Machine-learning estimates, not calculations

According to ML-predicted HSE06 hybrid DFT, Ag on Hf's site next to interstitial H in HfSiO4 in I41/amd (remark: shallow levels aren't counted) has a double acceptor level (-/2-) below E<sub>c</sub> of 5.43 eV.
According to surrogate HSE06 hybrid DFT, a pair made of interstitial H and a substitutional As impurity at the O site in baddeleyite (zirconia) has a binding energy of the complex (> 0 is attractive) for (As<sub>O</sub>–H<sub>i</sub>)<sup>••</sup> formed from As<sub>O</sub><sup>•</sup> + H<sub>i</sub><sup>•</sup> of 0.53 eV.